These calculated values have been blurred a little, so none is exact.

The approximate r2SCAN data give the maximum saddle-point energy of jumps in which the solute moves for nitrogen-vacancy-assisted migration of nitrogen-site carbon in aluminum nitride (P6_3mc, wurtzite, q = 0) as 4.4 eV.
We report the approximate HSE06 interfacial segregation energy relative to bulk Si0.25Ge0.75 for substitutional Pb on Ge or Si sites at the Ge/Si0.25Ge0.75(001) interface (at a coverage of 1.59 × 10¹⁴ atoms cm⁻²) (remark: the alloy is an ordered stand-in) as about -0.03 eV.
[approximate HSE06] The (0/2-) transition level below the conduction band for Ga on Zr's site next to interstitial F in monoclinic ZrO2 (P21/c) is 3.29 eV.
Approximate HSE06 | carbon incorporated on the oxygen sublattice neighboring nitrogen incorporated on the oxygen sublattice in monoclinic gallium oxide | metastable (2+/1+) double donor level below the conduction band | about 1.58 eV
What does approximate HSE06 give for the interfacial segregation energy relative to bulk GaAs of zinc substituted for aluminum or gallium at the interface between Al0.5Ga0.5As and the GaAs(001) substrate (at a coverage of 1.56 × 10¹⁴ atoms cm⁻²)? 0.00 eV.
